Estimates, from a fitted model

For each compound: ML-estimated band gap [eV]; ML-estimated Debye temperature [kelvin]
Zn1.002Te0.97Sb0.0277F0.0003 2.16 224
beryllium phosphide (Be3P2) 1.56 751
C8Na6O5Al 4.04 382
KBiW6Se3S11 0.83 208
Al4(As2S6)3 2.40 215
Zn0.03Cd0.97SnAs2 0.28 230
manganese zinc gallium telluride (MnZn3Ga4Te10) 1.50 206
LiGe4BrN4 3.05 368
calcium europium zinc phosphide (Ca0.9Eu0.1Zn2P2) 1.51 377
In0.1Ga0.9Sb0.24As0.76 0.85 305
K2Sc2GeSe6 1.74 198
GaAlSb2 1.20 282
Y2NiIrS6 0.63 303
Na0.9K0.1CNO 5.24 305
Cs2ZrZn2.97Li0.03F12 7.47 285
erbium aluminum copper chloride (Er0.03Al0.97CuCl4) 4.30 196
sodium thallium platinum sulfide (Na1.95Tl0.05PtS2) 1.51 223
Cu2GeSe2.01S0.99 1.14 266
P4/mbm Ba0.94Sr0.06Pr2PdO5 2.54 355
cadmium magnesium selenide (Cd0.52Mg0.48Se) 2.80 210
As3Li2RbSe6 1.56 178
barium zinc chromium selenide (Ba0.05Zn0.95Cr2Se4) 1.30 271
CoI1.9Cl0.1O6 3.65 238
PC2 2.35 495